# Estimates from a network trained on simulations

With ML-r2SCAN, we obtain for Pu2YO6 in No. 71 a spin polarisation at Fermi level of 100 %.
With ML-r2SCAN, we obtain for Zr8Co3Al4 in P-4m2 a spin polarisation at Fermi level of 1 %.